Surrogate-model predictions

hexagonal Re(0001) on tetragonal KAgO(101) was studied in ML-r²SCAN+rVV10 (remark: this method failed a lab check: work of separation), where its work of separation equals 1.55 J/m². cubic ZrRh3(111) on delafossite PtCoO2(0001) was studied in ML-r²SCAN+rVV10, where its work of separation equals 6.15 J/m². Cu3Au-type HfIr3(111) on tetragonal LaOCl(001) was studied in ML-r²SCAN+rVV10 (remark: this method failed a lab check: work of separation), where its work of separation equals 0.78 J/m². Within ML-r²SCAN+rVV10, cubic ScPtSb(110) on tetragonal LaCuOSe(100) is found to have a work of separation of 1.15 J/m². orthorhombic TiSi(001) on orthorhombic SrCaSi(001) was studied in ML-r²SCAN+rVV10 (remark: this method failed a lab check: work of separation), where its work of separation equals 1.4 J/m². Within ML-r²SCAN+rVV10, P63/mmc Os(0001) on Ccce AuSn4(110) is found to have a work of separation of 2.53 J/m². Within ML-r²SCAN+rVV10, orthorhombic ScGe2(021) on α-Ga(001) is found to have a work of separation of 1.49 J/m². I41md TaP(101) on R-3m CdCl2(0001) was studied in ML-r²SCAN+rVV10 (remark: this method failed a lab check: work of separation), where its work of separation equals 0.28 J/m². cubic Na2S(111) on B3 BeTe(110) was studied in ML-r²SCAN+rVV10, where its work of separation equals 0.25 J/m². Within ML-r²SCAN+rVV10, hexagonal BaAg5(0001) on β-Co(111) is found to have a work of separation of 2.41 J/m². Fm-3m Au(111) on Fddd InOF(100) was studied in ML-r²SCAN+rVV10 (remark: this method failed a lab check: work of separation), where its work of separation equals 0.86 J/m². tetragonal NbRu(101) on zircon-type HfSiO4(110) was studied in ML-r²SCAN+rVV10 (remark: this method failed a lab check: work of separation), where its work of separation equals 1.9 J/m². cubic PtAl(100) on tetragonal TeO2(100) was studied in ML-r²SCAN+rVV10 (remark: this method failed a lab check: work of separation), where its work of separation equals 1.34 J/m². cubic LaSe(100) on hexagonal Re(10-11) was studied in ML-r²SCAN+rVV10, where its work of separation equals 2.16 J/m². Within ML-r²SCAN+rVV10, rhombohedral B13C2(0001) on hexagonal GaS(0001) (remark: this method failed a lab check: work of separation) is found to have a work of separation of 1.09 J/m². Within ML-r²SCAN+rVV10, I4/mcm W2B(001) on P4/nmm CaHI(001) (remark: this method failed a lab check: work of separation) is found to have a work of separation of 0.55 J/m².